Properties predicted by machine learning for possibly hypothetical materials (not simulated directly):

With ML-r2SCAN+rVV10 with HSE06 band edges, we obtain for the rock salt-structured sodium chloride (110)–platinum(001) interface a ΦBn of 3.14 eV.
With ML-r2SCAN, we obtain for amorphous Co63Ta19B18 (remark: a learned potential made the glass) an energy of formation from the elements of -0.04 eV atom⁻¹.
Calculations on TiZn2(110) surface [#225] with ML-r2SCAN yield a work function of 4.38 eV.
With ML-r2SCAN+rVV10, we obtain for W3MoS14 [#156] an electron band mass of 1.14 m0.
Calculations on Ti on Zn's site in ZnTiF6 [R-3] with ML-HSE06 (remark: further charges may be stable) yield a (+1/0) thermodynamic transition level above the valence band edge of 5.43 eV.
Calculations on La3Fe4Cu2 [C2/m] with ML-r2SCAN yield an unscreened plasma frequency of 2.06 eV.
With ML-r2SCAN+rVV10, we obtain for amorphous 47.9ZrO2–29.4HfO2–12.3Al2O3–10.4Y2O3 (mol%) (remark: a learned potential made the glass) an energy of formation from the elements of -3.65 eV atom⁻¹.
With ML-r2SCAN+rVV10, we obtain for BaLaBi2S6 [C2/c] an E_form of -1.30 eV atom⁻¹.
With ML-r2SCAN, we obtain for Zn7CoF16 [#2] (remark: without LO-TO splitting) a highest Γ-point phonon frequency of 511 cm^-1.
Calculations on Zr2MnGe2C [R-3m] with ML-r2SCAN yield a bulk elastic modulus of 130 GPa.
Calculations on Gd substituting for Ag (Gd_Ag) in Ag3Mg3P2O8 [#1] with an ML model of the study of a defect (r2SCAN, against HSE06's band edges) (remark: further charges may be stable) yield an E_form (mid-gap Fermi level, growth conditions favoring the defect) of 3.83 eV.
Calculations on tantalum disilicide/gallium nitride (000-1) with ML-r2SCAN yield an areal energy density of the interface of 1.77 J/m^2.